A fitted model's guesses.

ML-DFT-HSE06 predicts that the (10-12) surface of Ba2Sr4N3I3 (P-3m1) (from the bulk band edges) has a VBM depth below vacuum of 3.66 eV.

ML-r2SCAN+rVV10 gives the (0001) surface of La12Sb10Se2I9Cl2 (R-3m) a workfunction of 4.29 eV.

ML-DFT-r2SCAN gives Ni4SmZr3 (P4/mmm, No. 123) a modulus of elasticity in shear of 35.8 GPa.

ML-r2SCAN with HSE06 band edges gives F replacing O (F_O) in O20Sn7Ti3 (Cmmm, No. 65) (remark: further charges may be stable) a (0/1-) acceptor level above the valence band of 3.74 eV.

ML-DFT-r2SCAN predicts that the In2AsP (001)–Zr2Si interface has an interface energy of -0.17 J/m2.

an ML model of the study of a defect (r2SCAN, against HSE06's band edges, with one trapped carrier's self-interaction removed) predicts that Ni in an interstitial position (Ni_i) in Bi12O20Ru (I23, No. 197) (remark: further charges may be stable) has a ΔEf of the defect at midgap under optimal growth conditions for its formation of 1.51 eV.

ML-r2SCAN+rVV10 predicts that Rb2Li2PaSe4 (C2/m) has an electron band mass of 8.2 mₑ.

ML-r2SCAN+rVV10 with HSE06 band edges predicts that a Mg antisite on the Ag site (Mg_Ag) in AgInMg5S7 (I-42m, No. 121) (remark: further charges may be stable) has a (1+/0) donor level above the valence band of 3.03 eV.